Rough figures, taken from calculations and perturbed at random.

For a system consisting of the Si₀.₇₅Ge₀.₂₅/Si(001) heterojunction with In on an interfacial Ge or Si site (at a coverage of 1.69 × 10¹⁴ atoms cm⁻²) (remark: the alloy is an ordered stand-in), the approximate r2SCAN impurity energy at the interface relative to the Si interior is about -0.18 eV.
For a system consisting of an interstitial chlorine impurity at the film-substrate interface of Si₀.₇₅Ge₀.₂₅ on Si(110) (at a coverage of 1.19 × 10¹⁴ atoms cm⁻²) (remark: the alloy is an ordered stand-in), the approximate r2SCAN segregation energy E_seg from the Si₀.₇₅Ge₀.₂₅ interior is 0.0 eV.
What does approximate HSE06 give for the segregation energy E_seg from the GaAs interior of F_i at the In₀.₂₅Ga₀.₇₅As/GaAs(001) heterointerface (at a coverage of 1.56 × 10¹⁴ atoms cm⁻²)? -0.19 eV.
In this work, the segregation energy E_seg from the In₀.₅Ga₀.₅P interior for manganese incorporated on aluminum, gallium or indium sites at the interface between In₀.₅Al₀.₅P and the In₀.₅Ga₀.₅P(001) substrate (at a coverage of 1.55 × 10¹⁴ atoms cm⁻²) at the approximate HSE06 level is 0.0 eV.
The approximate r2SCAN data give the segregation energy E_seg from the InP interior for Cd substituting for Ga or In at the In₀.₅Ga₀.₅As/InP(001) interface (at a coverage of 1.43 × 10¹⁴ atoms cm⁻²) as about -0.22 eV.
Approximate r2SCAN | Cu_i at the In₀.₅Ga₀.₅As/InP(001) heterointerface (at a coverage of 0.72 × 10¹⁴ atoms cm⁻²) | segregation energy E_seg from the InP interior | about -0.1 eV
For Bi in place of Ge or Si at the interface of Si0.75Ge0.25 on Si(001) (0.84×10¹⁴ per cm²) (remark: the alloy is an ordered stand-in), the segregation energy E_seg from the Si₀.₇₅Ge₀.₂₅ interior expected from approximate r2SCAN is 0.07 eV.
The predicted impurity energy at the interface relative to the Si interior for interstitial Cl at the Ge/Si(110) interface (at a coverage of 1.59 × 10¹⁴ atoms cm⁻²) (remark: another sort of site lies lower), using approximate r2SCAN, is -0.10 eV.
For the segregation energy E_seg from the Si₀.₅Ge₀.₅ interior for the Si₀.₅Ge₀.₅/Si(110) heterojunction with C on an interfacial Ge or Si site (at a coverage of 1.19 × 10¹⁴ atoms cm⁻²) (remark: the alloy is an ordered stand-in), the approximate HSE06 value is about -0.12 eV.
Approximate r2SCAN predicts the impurity energy at the interface relative to the Ge interior for In_Ge or In_Si at the Ge/Si₀.₂₅Ge₀.₇₅(001) heterointerface (at a coverage of 1.59 × 10¹⁴ atoms cm⁻²) (remark: the alloy is an ordered stand-in) to be about 0.0 eV.
Within the approximate HSE06 approximation, the segregation energy E_seg from the GaN interior for P in place of N at the interface of AlN on GaN(0001) (2.85×10¹⁴ per cm²) takes the value 0.0 eV.
Here the segregation energy E_seg from the GaN interior for P replacing N at the interface between AlN and the GaN(0001) substrate (at a coverage of 2.85 × 10¹⁴ atoms cm⁻²) is given by approximate r2SCAN as about -0.04 eV.
Question: For the Ge/Si(001) heterojunction with Se on an interfacial Ge or Si site (at a coverage of 0.84 × 10¹⁴ atoms cm⁻²), what is the impurity energy at the interface relative to the Si interior in approximate r2SCAN? Answer: about 0.05 eV.
For reference, the approximate r2SCAN impurity energy at the interface relative to the Si interior for an interstitial oxygen impurity at the film-substrate interface of GaP on Si(001) (at a coverage of 1.69 × 10¹⁴ atoms cm⁻²) is -0.2 eV.
The segregation energy E_seg from the GaAs interior obtained with approximate HSE06 for Mn substituting for Al or Ga at the AlAs/GaAs(001) interface (at a coverage of 1.56 × 10¹⁴ atoms cm⁻²) is about -0.1 eV.
Evaluating the segregation energy E_seg from the Si₀.₅Ge₀.₅ interior for the Si₀.₅Ge₀.₅/Si(110) heterojunction with Tl on an interfacial Ge or Si site (at a coverage of 0.6 × 10¹⁴ atoms cm⁻²) (remark: the alloy is an ordered stand-in) with approximate r2SCAN gives 0.1 eV.
